Machine-learning estimates, not calculations

When an YPt2(110) (Fd-3m)/Ru(0001) (P6_3/mmc) junction is calculated with ML-r2SCAN+rVV10, the work of separation is 3.65 J/m².